Properties predicted by machine learning for real and hypothetical materials (not calculations)

With ML-r2SCAN, we obtain for Ce3FeInS7 (P-1) an electronic dielectric constant of 7.52.

Calculations on SrFeO(BO3) (Pnma) with ML-HSE06 yield an electronic dielectric constant of 3.68.

Calculations on Ra2SrSi6O12N2 (P-3) with ML-HSE06 yield an electronic dielectric constant of 2.87.

With ML-HSE06, we obtain for Ba3As2P (P-421m) an electronic dielectric constant of 7.74.

With ML-r2SCAN, we obtain for Na3AuO2 (P42/mnm) an electronic contribution to the dielectric constant from r2SCAN of 3.35.

With ML-r2SCAN, we obtain for NaLiV2W2O12 (P1) an electronic contribution to the dielectric constant from r2SCAN of 4.78.

Calculations on KHoSiS4 (P212121) with ML-HSE06 yield an electronic dielectric constant of 4.26.

With ML-r2SCAN, we obtain for YB2O4F (P32) an electronic dielectric constant of 3.07.

Calculations on Li3TaSe3S (R3m) with ML-HSE06 yield an electronic dielectric constant of 3.45.

Calculations on CsCdF5 (C2/m) with ML-r²SCAN+U and HSE06 yield an electronic dielectric constant of 2.73.

Calculations on KNi(HCO2)3 (P6322) with ML-HSE06 yield an electronic dielectric constant of 2.38.

With ML-r2SCAN, we obtain for Li8OS3 (I4/mmm) an electronic contribution to the dielectric constant from r2SCAN of 3.63.